Output of a DFT surrogate for real and hypothetical materials (not first-principles results)

Ba2IrAgC (space group P4/mmm) | ML-r2SCAN+rVV10 | energy width ΔE of the hyperbolic window: 0.136 eV
Sn2CuP (space group Pnma) | ML-r²SCAN | calculated density: 6.16 g/cm^3
K2In2Sb2P4O16(OH)2 (space group P-1) | ML-r²SCAN | electron Fröhlich coupling constant: 3.9
BaMnTe2 (space group Cmcm), at T = 300 K | ML-r2SCAN+rVV10 | Γ_4ph as a percentage of Γ_total for heat-carrying phonons: 15.4